However they are worded, all statements below give machine-learned estimates of the named method's results, not calculations or measurements. Some random noise has been added.

The value we adopt for the ML-HSE06 binding energy (positive if they attract) (between neutral defects) of a substitutional manganese impurity at the aluminum site paired with an interstitial vanadium atom in wurtzite AlN is 2.4 eV.
The pair binding energy for neutral pair from neutral constituents (isolated defects minus complex) for the O_{i}-Ag_{i} associate in diamond (C), according to ML-HSE06, is about 5.17 eV.
We consider an extra sodium atom on the monolayer and one magnesium atom in place of a host Te atom side by side in 1L MoTe2, for which the ML-HSE06 binding energy (cost of moving the two defects far apart, all species neutral) is 1.13 eV.
The ML-HSE06 result for the binding energy E_b (positive = bound) for neutral defects of the (Cl_i + Si_O) complex in B4 zinc monoxide is 3.87 eV.
